Approximate values from a learned model for possibly hypothetical materials:

Crystal & Symmetry & Method & Estimated band-gap energy [eV] \\
\hline
RbTi3N4 & No. 166 & ML-PBEsol & 0.00 \\
Y4Co3Pd & No. 25 & ML-r2SCAN & 0.00 \\
Zn3Al12Sn & No. 123 & ML-r2SCAN & 0.00 \\
Ta2N3F & No. 12 & ML-r2SCAN & 1.97 \\
Al6Fe6Ir5Ru2Rh5 & P2/m & ML-r2SCAN & 0.00 \\
BaPt2NSn & I4mm & ML-r2SCAN & 0.00 \\
Ca2TeS & No. 194 & ML-r2SCAN+rVV10 & 1.65 \\
CeNi2Sn2 & No. 129 & ML-r2SCAN & 0.00 \\